rhombohedral La6CoO12 [R-3] / ML-r²SCAN+rVV10 / in-plane (ab) hole effective mass: 6 m0
BaAgAsS4 [I-4] / ML-r²SCAN+rVV10 / in-plane (ab) hole effective mass: 1.8 m0
rhombohedral La6CrO12 [R-3] / ML-DFT (r2SCAN) / in-plane (ab) hole effective mass: 5 m0
tetragonal MgSeS2 [P-42_1m] / ML-r²SCAN+rVV10 / in-plane (ab) hole effective mass: 1.2 m0
Sr2AsAt [R-3m] / ML-r²SCAN+rVV10 / in-plane (ab) hole effective mass: 2.0 m0
tetragonal AgLiGa2S4 [I-42m] / ML-DFT (r2SCAN) / in-plane (ab) hole effective mass: 1.2 m0
rhombohedral Ba2NiTeO6 [R-3m] / ML-r²SCAN+U / in-plane (ab) hole effective mass: 2.3 m0
CsRbBa2As2 [P4mm] / ML-r²SCAN+rVV10 / in-plane (ab) hole effective mass: 1.1 m0
tetragonal BaCa2BeCu2O6 [I4/mmm] / ML-DFT (r2SCAN) / in-plane (ab) hole effective mass: 0.4 m0
rhombohedral ordered Cs0.5Na0.5AlI4 [R-3] / ML-r²SCAN+rVV10 / in-plane (ab) hole effective mass: 4 m0
KGaO2 [I4/mcm] / ML-r²SCAN+rVV10 / in-plane (ab) hole effective mass: 3 m0
tetragonal Tl5Se2I [I4/mcm] / ML-r²SCAN+rVV10 / in-plane (ab) hole effective mass: 0.3 m0